Machine-learning estimates for real and hypothetical materials:

[ML-r²SCAN] Ba3AgS2 (Cmcm): shear modulus = 17.2 GPa